# Predictions of a model fitted to DFT (not calculations)

glassy Ta-Y (48 at.% Y, balance Ta) by ML-r2SCAN (remark: a learned potential made the glass) → density 9.20 g/cm³
B₂₄.₅Hf₁₄.₄O₅₁.₉N₉.₂ glass by ML-r2SCAN+rVV10 (remark: a learned potential made the glass) → density 5.33 g/cm³
amorphous Ge16S81Te3 by ML-r2SCAN+rVV10 (remark: a learned potential made the glass) → density 2.48 g/cm³
scandium lanthanum silicon strontium oxide glass (Sc₀.₆₁La₀.₁₈Si₀.₁₃Sr₀.₀₈O₁.₅₂₅) by ML-r2SCAN+rVV10 (remark: a learned potential made the glass) → density 4.31 g/cm³
aluminum indium tin oxide glass (Al₀.₄₃In₀.₃₂Sn₀.₂₅O₁.₆₂₅) by ML-r2SCAN+rVV10 (remark: a learned potential made the glass) → density 5.44 g/cm³
amorphous Se oxynitride with 77% N by ML-r2SCAN+rVV10 (remark: a learned potential made the glass) → density 3.78 g/cm³
glassy Fe-Zr-Ni-Ga (15 at.% Zr, 8 at.% Ni and 7 at.% Ga, balance Fe) by ML-r2SCAN (remark: a learned potential made the glass) → density 7.59 g/cm³
amorphous B47N25Al23Pt5 oxide by ML-r2SCAN+rVV10 (remark: a learned potential made the glass) → density 2.83 g/cm³
glassy Fe-Co-B (39 at.% Co and 19 at.% B, balance Fe) by ML-r2SCAN (remark: a learned potential made the glass) → density 7.84 g/cm³
amorphous Ta67Hf23Si10 oxide by ML-r2SCAN+rVV10 (remark: a learned potential made the glass) → density 7.37 g/cm³
amorphous Al77Hf23 oxynitride with 39% N by ML-r2SCAN+rVV10 (remark: a learned potential made the glass) → density 5.09 g/cm³
amorphous Sr7Te85Se8 by ML-r2SCAN+rVV10 (remark: a learned potential made the glass) → density 5.61 g/cm³
tantalum hafnium bismuth zirconium oxide glass (Ta₀.₃₇Hf₀.₂₇Bi₀.₁₈Zr₀.₁₈O₂.₀₉₅) by ML-r2SCAN+rVV10 (remark: a learned potential made the glass) → density 8.05 g/cm³
Sn-Sb glass (41 at.% Sb, balance Sn) by ML-r2SCAN+rVV10 (remark: a learned potential made the glass) → density 6.29 g/cm³
amorphous W54Te17Co15Ca14 by ML-r2SCAN (remark: a learned potential made the glass) → density 11.35 g/cm³
scandium hafnium oxide glass (Sc₀.₆₂Hf₀.₃₈O₁.₆₉) by ML-r2SCAN+rVV10 (remark: a learned potential made the glass) → density 6.26 g/cm³
glassy Fe-Cr-Al (22 at.% Cr and 20 at.% Al, balance Fe) by ML-r2SCAN (remark: a learned potential made the glass) → density 6.36 g/cm³
amorphous P89Ti11 oxide by ML-r2SCAN+rVV10 (remark: a learned potential made the glass) → density 2.71 g/cm³
Mg-Zr-Ba-O glass (cation ratio Mg:Zr:Ba = 82:10:8) by ML-r2SCAN+rVV10 (remark: a learned potential made the glass) → density 3.62 g/cm³
aluminum tin zirconium oxide glass (Al₀.₆₇Sn₀.₁₈Zr₀.₁₅O₁.₆₆₅) by ML-r2SCAN+rVV10 (remark: a learned potential made the glass) → density 4.37 g/cm³
glassy W-Al-B (24 at.% Al and 14 at.% B, balance W) by ML-r2SCAN (remark: a learned potential made the glass) → density 13.97 g/cm³
(Al₀.₇₂Y₀.₁₉La₀.₀₉)₂O₃ glass by ML-r2SCAN+rVV10 (remark: a learned potential made the glass) → density 3.95 g/cm³
amorphous Ta46Si26Al15Hf13 oxide by ML-r2SCAN+rVV10 (remark: a learned potential made the glass) → density 5.82 g/cm³
amorphous Y63B28P9 oxide by ML-r2SCAN+rVV10 (remark: a learned potential made the glass) → density 4.38 g/cm³
amorphous La75Ta25 oxide by ML-r2SCAN+rVV10 (remark: a learned potential made the glass) → density 6.83 g/cm³
S-Ga-Te glass (29 at.% Ga and 13 at.% Te, balance S) by ML-r2SCAN+rVV10 (remark: a learned potential made the glass) → density 3.61 g/cm³
Hf₃₄.₇La₇.₆O₁₁.₅N₄₆.₂ glass by ML-r2SCAN+rVV10 (remark: a learned potential made the glass) → density 9.42 g/cm³
Ta-Zr-Hf-O glass (cation ratio Ta:Zr:Hf = 78:14:8) by ML-r2SCAN+rVV10 (remark: a learned potential made the glass) → density 7.47 g/cm³
amorphous Ni51B49 by ML-r2SCAN (remark: a learned potential made the glass) → density 6.97 g/cm³
amorphous W65In24Ga11 oxide by ML-r2SCAN+rVV10 (remark: a learned potential made the glass) → density 5.75 g/cm³
indium bismuth tellurium oxide glass (In₀.₄₃Bi₀.₃₁Te₀.₂₆O₁.₆₃) by ML-r2SCAN+rVV10 (remark: a learned potential made the glass) → density 6.93 g/cm³
Se-Al-Sb glass (30 at.% Al and 15 at.% Sb, balance Se) by ML-r2SCAN+rVV10 (remark: a learned potential made the glass) → density 4.30 g/cm³